crystal & symmetry & case & functional & remark & result \\
\hline
Hf$_{14.6}$La$_{13.1}$Ti$_{7.8}$O$_{64.5}$ glass & - & - & ML-r2SCAN+rVV10 & a learned potential made the glass & per-atom formation energy -3.7 eV atom⁻¹ \\
Zr$_{14.4}$W$_{11}$Bi$_{5.2}$O$_{69.5}$ glass & - & - & ML-r2SCAN with HSE06's shift & a learned potential made the glass; this method failed a lab check & predicted Tauc gap 4.0 eV \\
tetragonal Ge$_9$Se$_{16}$F$_4$(100) surface & I$\bar{4}$ & from the bulk band edges & ML-r²SCAN & - & ionisation energy 6.6 eV \\
monoclinic Ir$_7$Pd$_2$Ni$_2$W$_5$ & Pm & - & ML-r²SCAN & - & predicted electronic band gap 0.0 eV \\
Al$_x$Ga$_{1-x}$As (x = 0.8125)/In$_{0.9375}$Ga$_{0.0625}$As$_{0.75}$P$_{0.25}$ heterostructure (substrate: GaAs(001)) & - & - & ML-HSE06 + SOC & this method failed a lab check & CBO (second layer − the first layer) -0.7 eV \\
YNbO$_4$(22$\bar{1}$) [C2/c]/InAs(100) [F$\bar{4}$3m] heterointerface & - & - & ML-r2SCAN+rVV10 with HSE06 band edges & - & VBO (film − the substrate) -3.8 eV \\
tetragonal SnCd$_2$SiP$_4$ & I$\bar{4}$ & Sn-site Sb & ML-HSE & further charges may be stable & (0/-1) defect level above the top of the valence band 1.8 eV \\
orthorhombic ZnNa$_2$H$_2$O & Cmc2$_1$ & at a temperature of 300 K & ML-r²SCAN & - & isotopically pure lattice thermal conductivity 2.9 W/m-K \\